P63mc ZnS(10-10) [4H polytype] on F-43m GaAs(100) / ML-r²SCAN+rVV10 with HSE06 band edges / barrier height for holes going from the film to the substrate: -1.47 eV
AgNbO3–KTaO3 heterointerface, pseudomorphic on BiAlO3(001) / an ML model of a dielectric-dependent hybrid + SOC (remark: this method failed a lab check) / barrier height for electrons going from the first layer to the second layer: 0.57 eV
P63/mmc CaIn2P2 (0001) covered by Pnma CaSnO3 (100) / ML-r²SCAN+rVV10 (remark: this method failed a lab check) / W_sep: 1.56 J m-2
GaP/In0.3125Ga0.6875As0.25P0.75 on Al0.75Ga0.25P(001) / ML-HSE06 + SOC (remark: this method failed a lab check) / barrier height for holes going from the first layer to the second layer: -0.34 eV
P4/nmm NdSF (001) covered by Pm-3m TmIn3 (110) / ML-r²SCAN+rVV10 (remark: this method failed a lab check) / W_sep: 1.06 J m-2
BaGe8KO24Ti4 (001) [C2/m] / ML-r2SCAN meta-GGA / γ_surf: 0.22 J m-2
a-Si17.3Ta16O50.7N16 / ML-HSE06 hybrid DFT (remark: a learned potential made the glass) / predicted band gap (tail states included): 3.47 eV
Mg4O5Sr (100) [P21/m], from the bulk band edges / ML-r2SCAN meta-GGA / ionization energy: 4.25 eV